# Neural-network predictions for possibly hypothetical materials

[ML-r2SCAN+rVV10 with HSE06 band edges] GaN(110) (F-43m)/LiZnN(110) (F-43m) heterointerface: valence offset (film less substrate) = -0.79 eV
[ML-r2SCAN+rVV10 with HSE06 band edges] I-42d CuBSe2(101) on P63/mmc InGaO3(0001), fit 2: valence offset (film less substrate) = 2.92 eV